Properties predicted by machine learning for real and hypothetical materials.

| Formula | Symmetry | Theory | Bulk modulus [GPa] |
|---|---|---|---|
| Mg2Sc13VCoNiAs2 | Cmm2 | ML-DFT-r2SCAN | 69 |